Rough figures, taken from calculations and perturbed at random

Compound, Symmetry, System, Method, Remark, Result
monoclinic HfO2, P21/c, N_O substitution beside substitutional In on the Hf sublattice, approximate HSE06, -, +3/+1 level relative to the VBM 1.53 eV
HfZrO4, Pc, "La occupying one Hf site and the F_O substitutional defect on neighbouring sites, an ordered alloy", approximate HSE06, the host may rearrange around F_O–La_Hf(+2); the host may rearrange around La_Hf(+1), binding energy (attraction positive) for F_O(+1) + La_Hf(+1) → F_O–La_Hf(+2) -0.02 eV
monoclinic Ga2O3, -, Hf occupying one Ga site in the first coordination shell of one Fe atom in place of a host Ga atom, approximate HSE06, -, binding energy (positive if they attract) (Fermi level at mid-gap) 0.16 eV
tetragonal SrTiO3, I4/mcm, sodium replacing a strontium atom paired with a niobium atom occupying a titanium site, approximate HSE06, "sensitive to the host's soft mode; the perfect host can distort, which the reference lacks", fixed-charge binding energy (q = 0) -0.19 eV
GaN, -, "Fe on interstitial sites in charge state +1, wurtzite, unpaired electrons: 3", approximate HSE06, -, migration barrier (within the (0 0 1) plane) 1.27 eV
SiC, -, "0 state of vacancy-mediated Se_Si (V_Si partner), 3C, unpaired electrons: 2", approximate r2SCAN, "In r2SCAN the search met a form with two or more host atoms on other elements' sites, 1.6 eV under the path's top", energy barrier for diffusion (excluding formation) (in all three dimensions) 5.61 eV
bulk 2H-WSe2, -, Cl_Se-Mo_W complex, approximate HSE06, -, neutral complex dissociation energy 0.7 eV
"zircon, ZrSiO4", -, Al on Si's site next to Al on Si's site, approximate HSE06, Al_Si–Al_Si(+2) can rearrange into a lower defect; the host may rearrange around Al_Si–Al_Si(+2), pair binding energy (Al_Si(+1) + Al_Si(+1) → Al_Si–Al_Si(+2)) 0.67 eV
β-Si3N4, -, complex of a C atom occupying a Si site and an O_i interstitial, approximate HSE06, C_Si–O_i can rearrange into a lower defect; the host may rearrange around O_i(-2), association energy for C_Si(0) + O_i(-2) → C_Si–O_i(-2) 1.27 eV
hexagonal BN, -, O atom occupying a N site, approximate HSE06, -, 0/-1 thermodynamic level below the CBM 0.3 eV
tetragonal rutile SnO2, -, substitutional Al on the Sn site as a nearest neighbour of Al on the Sn sublattice, approximate HSE06, -, energy released by the reaction Al_Sn(-1) + Al_Sn(0) → Al_Sn–Al_Sn(-1) 0.37 eV
2H-WS2, P63/mmc, C on S's site next to Mo on W's site, approximate HSE06, -, -1/-2 thermodynamic level below the CBM -0.14 eV
"crystalline InGaZnO4, with Ga and Zn ordered in rows", -, nearest-neighbour pair of a single Si atom replacing Ga and Si occupying one Ga site, approximate HSE06, -, binding energy (positive if they attract) (Fermi level at the conduction band's bottom) -0.09 eV
CaF2, Fm-3m, nearest-neighbor pair of a hydrogen interstitial and sodium on the calcium site, approximate HSE06, -, binding energy of the 0 complex 1.04 eV
monoclinic ZrO2, -, F_O-V_Zr complex, approximate HSE06, F_O–v_Zr can rearrange into a lower defect; v_Zr can rearrange into a lower defect, pair binding energy for a Fermi level at mid-gap 2.03 eV
c-In2O3, -, 1NN complex of N substituting for O with Hf occupying one In site, approximate HSE06, -, neutral-state association energy 1.09 eV